intermetallic Y$_{2}$AlInPd (space group Immm, orthorhombic)
functional: ML-r2SCAN
mean sound speed: 2.78 km/s

Sc4W3Si (space group R3m)
functional: ML-r2SCAN
mean sound speed: 2.90 km/s

intermetallic Sr$_{2}$MgPt$_{3}$Au$_{4}$ (space group P$\bar{4}$m2, tetragonal)
functional: ML-r2SCAN
mean sound speed: 1.66 km/s

CuRaIn$_{2}$Ga$_{2}$O$_{8}$ (space group Pm, monoclinic)
functional: ML-r2SCAN
mean sound speed: 3.06 km/s

AlZnTc (space group P-4)
functional: ML-r2SCAN
mean sound speed: 3.51 km/s

strontium palladium bismuth arsenide Sr$_{3}$Pd$_{6}$Bi$_{2}$As (space group P$\bar{3}$m1, trigonal)
functional: ML-r2SCAN
mean sound speed: 1.67 km/s

Dy$_{2}$Fe$_{2}$Ge$_{2}$C (space group C2/m, monoclinic)
functional: ML-r2SCAN
mean sound speed: 3.04 km/s

iridium molybdenum silicide IrMo$_{2}$Si$_{6}$ (space group Cmm2, orthorhombic)
functional: ML-r2SCAN
mean sound speed: 5.00 km/s

intermetallic YCuPd (space group C2/m, monoclinic)
functional: ML-r2SCAN
mean sound speed: 2.07 km/s

Cs3CuSnS7 (space group P63)
functional: ML-r2SCAN
mean sound speed: 1.75 km/s

Zr$_{4}$BGaN$_{2}$ (space group P$\bar{6}$m2, hexagonal)
functional: ML-r2SCAN
mean sound speed: 4.63 km/s

Ba3Sb2O (space group Cmcm)
functional: ML-r²SCAN+rVV10
mean sound speed: 2.13 km/s

intermetallic ZnPdPtCu (space group I$\bar{4}$m2, tetragonal)
functional: ML-r2SCAN
mean sound speed: 2.40 km/s

NaLaCoWO$_{6}$ (space group P2$_{1}$, monoclinic)
functional: ML-r²SCAN+U
mean sound speed: 3.31 km/s

intermetallic SrPd$_{2}$Al$_{2}$ (space group P4/nmm, tetragonal)
functional: ML-r2SCAN
mean sound speed: 2.24 km/s

intermetallic ScIr$_{2}$Al$_{2}$ (space group I4/mmm, tetragonal)
functional: ML-r2SCAN
mean sound speed: 2.37 km/s